Estimated by a model fitted to DFT

At the estimated HSE06 level, Sn on Ga's site next to interstitial Ni in β-Ga2O3 shows a E_B (neutral) of 0.08 eV.